Within ML-r2SCAN, Zn₄Ag₅Ru in P4/mmm is found to have a G of 36.7 GPa.
Within ML-r2SCAN, AlSi₃Ni₇C₇ in Pmmn is found to have a formation enthalpy of -0.04 eV/atom.